{"formula": "HfSm2Be2TeSi3", "sg": "Cmcm, No. 63", "xc": "ML-DFT-LDA", "shear elastic modulus [GPa]": 61}
{"formula": "BaAgAsS3", "sg": "P2_13, No. 198", "xc": "ML-r2SCAN meta-GGA", "B_0 [GPa]": 27}